Machine-learning estimates for materials that may not exist (not first-principles results).

Fe₂(AsO₄)₃ in P2/c, No. 13 by ML-r2SCAN+U -> second-order elastic constant C11 94 GPa
NbHf₆N₈ in Fm-3m, No. 225 by ML-DFT (r2SCAN) -> second-order elastic constant C11 563 GPa
AmCu₃Ni₄O₁₂ in Im-3, No. 204 by ML-r2SCAN+U -> second-order elastic constant C11 327 GPa
Sr2TaN2 in C2/m by ML-DFT (r2SCAN) -> second-order elastic constant C11 119 GPa
CaHfTeO₆ in P312, No. 149 by ML-DFT (r2SCAN) -> second-order elastic constant C11 253 GPa
SrCrO₂ in P4/mmm, No. 123 by ML-r2SCAN+U -> second-order elastic constant C11 265 GPa
Mg₆Ga₂N in Fm-3m, No. 225 by ML-DFT (r2SCAN) -> second-order elastic constant C11 81 GPa
C₇H₆CuN₄ in C2/c, No. 15 by ML-r2SCAN+rVV10 -> second-order elastic constant C11 32 GPa
SrIrPbN in P4/nmm by ML-DFT (r2SCAN) -> second-order elastic constant C11 151 GPa
LaGa₃Au in I4mm, No. 107 by ML-DFT (r2SCAN) -> second-order elastic constant C11 129 GPa
CaYNi2 in Amm2 by ML-DFT (r2SCAN) -> second-order elastic constant C11 94 GPa
Mg₄RhSe₅ in P2₁, No. 4 by ML-r2SCAN+rVV10 -> second-order elastic constant C11 77 GPa
HfNb₅C₆ in C2/m, No. 12 by ML-DFT (r2SCAN) -> second-order elastic constant C11 572 GPa
CoRh₂Al in P4/mmm, No. 123 by ML-DFT (r2SCAN) -> second-order elastic constant C11 333 GPa
MgPdBi₂ in I4/mmm, No. 139 by ML-r2SCAN+rVV10 -> second-order elastic constant C11 90 GPa
Zn₃Te₂S in Cc, No. 9 by ML-r2SCAN+rVV10 and r2SCAN -> second-order elastic constant C11 102 GPa